Estimates, from a fitted model

compound | ML-estimated bulk modulus B [GPa]
La3S = 49.4
In2Ge (Pnma) = 48.6
Rb6Ge0.6Si9.4O23 (Amm2) = 66
C2Ti2O7 = 64
TiCr(SiIr)2 = 225
Se4V5 = 85
CoPbS2O6 (Pnma) = 48.4
scandium tantalate (ScTaO4) = 195
TbGdO3 = 146
In2Si5O13 (P-1) = 72
Al2SiNi = 124
H14Cu3C16S12 (P-1) = 15.0
MgSn = 41.1
Y3Lu3Fe6Pd5 = 109
Eu0.8Ba0.2F2 = 66
Cd4Rh = 76
Sn5SeCo2S7 = 42.2
GeO = 39.6
Fe3(AsO4)2 (P21/c) = 81
BaSr2Cu2Bi2O8 = 74
Co0.6Fe0.4 = 180
Tb0.15La0.85H1.9 = 66
Mn0.26Fe0.74CoGe = 158
BaV2Ni3H2Se10 = 36.7